Crystal  Theory  Remark  Result
GaAs$_{1-x}$Sb$_{x}$ (x = 0.4375)/AlAs$_{1-x}$Sb$_{x}$ (x = 0.3125) heterojunction, pseudomorphic on In$_{0.5}$Al$_{0.5}$P(001)  ML-HSE06 with spin–orbit coupling  this method failed a lab check  conduction band step from GaAs$_{0.5625}$Sb$_{0.4375}$ to AlAs$_{0.6875}$Sb$_{0.3125}$ -0.09 eV
InP$_{1-x}$Sb$_{x}$ (x = 0.5)/InAs$_{1-x}$P$_{x}$ (x = 0.625) heterojunction, pseudomorphic on AlAs$_{0.25}$Sb$_{0.75}$(001)  ML-HSE06 with spin–orbit coupling  this method failed a lab check  conduction band step from InP$_{0.5}$Sb$_{0.5}$ to InAs$_{0.375}$P$_{0.625}$ -0.22 eV
Si0.0625Ge0.9375/In0.75Al0.25P on Si(001)  ML-HSE06 with spin–orbit coupling  this method failed a lab check  conduction band step from Si$_{0.0625}$Ge$_{0.9375}$ to In$_{0.75}$Al$_{0.25}$P 0.00 eV
In$_{0.625}$Al$_{0.375}$As$_{0.5625}$P$_{0.4375}$/In$_{0.4375}$Al$_{0.5625}$As$_{0.75}$P$_{0.25}$ heterojunction, pseudomorphic on Ge(110)  ML-HSE06 with spin–orbit coupling  this method failed a lab check  conduction band step from In$_{0.625}$Al$_{0.375}$As$_{0.5625}$P$_{0.4375}$ to In$_{0.4375}$Al$_{0.5625}$As$_{0.75}$P$_{0.25}$ 0.05 eV
CdSe/Zn$_{0.5625}$Cd$_{0.3125}$Mg$_{0.125}$S$_{0.3125}$Se$_{0.6875}$ heterojunction, pseudomorphic on InP(001)  ML-HSE06 with spin–orbit coupling  this method failed a lab check  conduction band step from CdSe to Zn$_{0.5625}$Cd$_{0.3125}$Mg$_{0.125}$S$_{0.3125}$Se$_{0.6875}$ 0.58 eV
Zn0.5625Cd0.4375Se0.75Te0.25/In0.8125Al0.1875As on In0.125Al0.875As(001)  ML-HSE06 with spin–orbit coupling  this method failed a lab check  conduction band step from Zn$_{0.5625}$Cd$_{0.4375}$Se$_{0.75}$Te$_{0.25}$ to In$_{0.8125}$Al$_{0.1875}$As -0.22 eV
GaAs$_{1-x}$Sb$_{x}$ (x = 0.6875)/In$_{0.1875}$Ga$_{0.8125}$As$_{0.375}$Sb$_{0.625}$ heterojunction, pseudomorphic on GaSb(001)  ML-HSE06 with spin–orbit coupling  this method failed a lab check  conduction band step from GaAs$_{0.3125}$Sb$_{0.6875}$ to In$_{0.1875}$Ga$_{0.8125}$As$_{0.375}$Sb$_{0.625}$ -0.07 eV
AlP/Ge heterojunction, pseudomorphic on Sn(110)  ML-HSE06 with spin–orbit coupling  this method failed a lab check  conduction band step from AlP to Ge -0.35 eV
InAs$_{1-x}$P$_{x}$ (x = 0.875)/AlAs$_{1-x}$Sb$_{x}$ (x = 0.5) heterojunction, pseudomorphic on In$_{0.375}$Al$_{0.625}$As(001)  ML-HSE06 with spin–orbit coupling  this method failed a lab check  conduction band step from InAs$_{0.125}$P$_{0.875}$ to AlAs$_{0.5}$Sb$_{0.5}$ 0.62 eV
In0.4375Ga0.5625N/Al0.75Ga0.25N on GaN(10−10)  ML-HSE06 with spin–orbit coupling  this method failed a lab check  conduction band step from In$_{0.4375}$Ga$_{0.5625}$N to Al$_{0.75}$Ga$_{0.25}$N 1.63 eV
GaAs0.375Sb0.625/In0.75Ga0.25As0.25P0.75 on InP(001)  ML-HSE06 with spin–orbit coupling  this method failed a lab check  conduction band step from GaAs$_{0.375}$Sb$_{0.625}$ to In$_{0.75}$Ga$_{0.25}$As$_{0.25}$P$_{0.75}$ -0.28 eV
MgS$_{0.5625}$Se$_{0.1875}$Te$_{0.25}$/In$_{0.0625}$Al$_{0.4375}$Ga$_{0.5}$As heterojunction, pseudomorphic on GaAs(001)  ML-HSE06 with spin–orbit coupling  this method failed a lab check  conduction band step from MgS$_{0.5625}$Se$_{0.1875}$Te$_{0.25}$ to In$_{0.0625}$Al$_{0.4375}$Ga$_{0.5}$As -0.07 eV